Properties predicted by machine learning for materials that may not exist.

[ML-r2SCAN+rVV10] Cl₆LiTl₂Y (P2₁/c, monoclinic): CBM effective mass = 1.20 m0